# Neural-network predictions for materials that may not exist (not simulated directly)

We ran ML-DFT-r2SCAN on Y2MnFeCo5Cu (space group P4mm) and found that its bulk modulus is 118 GPa.
We ran ML-DFT-r2SCAN on Ba2PI (space group R-3m) and found that its bulk modulus is 26.9 GPa.
We ran ML-r²SCAN+rVV10 on Lu3Pd3As4 (space group I-43d) and found that its bulk modulus is 116 GPa.
We ran ML-DFT-r2SCAN on Y2InRh (space group P4/mmm) and found that its bulk modulus is 80 GPa.
When Mg2Pd3Sn (space group P4/mmm) is calculated with ML-DFT-r2SCAN, the bulk modulus is 112 GPa.
We ran ML-r²SCAN+rVV10 on KAgSe2 (space group P4/mbm) and found that its bulk modulus is 27.8 GPa.
We ran ML-DFT-r2SCAN on Ca2AlGaS5 (space group Cmc21) and found that its bulk modulus is 54 GPa.
When CsAl9O14 (space group P21/c) is calculated with ML-DFT-r2SCAN, the bulk modulus is 132 GPa.
When HgNi5O6 (space group R-3m) is calculated with ML-r²SCAN+U, the bulk modulus is 182 GPa.
We ran ML-DFT-r2SCAN on Ca2AlRuO6 (space group C2/m) and found that its bulk modulus is 190 GPa.
We ran ML-DFT-r2SCAN on Y40P15C5Se12S8 (space group R-3m) and found that its bulk modulus is 91 GPa.
We ran ML-DFT-r2SCAN on Sc2Sr (space group Cmcm) and found that its bulk modulus is 28.7 GPa.
We ran ML-r²SCAN+rVV10 on La2RhSi2 (space group C2/m) and found that its bulk modulus is 78 GPa.
When Mn3F8·12H2O (space group P-1) is calculated with ML-r²SCAN+U+rVV10, the bulk modulus is 27.7 GPa.
When HfCoAgAl (space group F-43m) is calculated with ML-DFT-r2SCAN, the bulk modulus is 139 GPa.
When AcLa2Sn3Hg5 (space group P-42m) is calculated with ML-DFT-r2SCAN, the bulk modulus is 57 GPa.
We ran ML-r²SCAN+rVV10 on Y2SnSe4 (space group Fd-3m) and found that its bulk modulus is 52 GPa.
When Cd4Al6Te13 (space group I-43m) is calculated with ML-r²SCAN+rVV10, the bulk modulus is 33.1 GPa.
We ran ML-DFT-r2SCAN on CaHfCdOF6 (space group C2/c) and found that its bulk modulus is 83 GPa.
When Si8Te3Mo5As7P2 (space group C2) is calculated with ML-DFT-r2SCAN, the bulk modulus is 91 GPa.
We ran ML-DFT-r2SCAN on SnCu2AsTi4 (space group P-42m) and found that its bulk modulus is 131 GPa.
When SrSb2Pd2Pb12Se14 (space group I4/mmm) is calculated with ML-r²SCAN+rVV10, the bulk modulus is 55 GPa.
When CsTaN2 (space group Fd-3m) is calculated with ML-DFT-r2SCAN, the bulk modulus is 106 GPa.
When NaGdH30C29O13 (space group C2221) is calculated with ML-r²SCAN+rVV10, the bulk modulus is 19.4 GPa.
We ran ML-DFT-r2SCAN on Ir5InGa4 (space group P4/mmm) and found that its bulk modulus is 230 GPa.
When inverse trirutile V2WO6 is calculated with ML-r²SCAN+U, the bulk modulus is 229 GPa.
When Y24Gd7ReO48 (space group P1) is calculated with ML-DFT-r2SCAN, the bulk modulus is 143 GPa.
When Sr2TaBiO6 (space group Fm-3m) is calculated with ML-DFT-r2SCAN, the bulk modulus is 144 GPa.
When Hf5Er3Rh (space group P-62m) is calculated with ML-DFT-r2SCAN, the bulk modulus is 86 GPa.
When Sc5Hf6N12 (space group P-3m1) is calculated with ML-DFT-r2SCAN, the bulk modulus is 225 GPa.
We ran ML-r²SCAN+rVV10 on Mg2Be3SeTe4 (space group I-4m2) and found that its bulk modulus is 53 GPa.
We ran ML-r²SCAN+rVV10 on Ba2Li5HfTiBiO7 (space group P-1) and found that its bulk modulus is 70 GPa.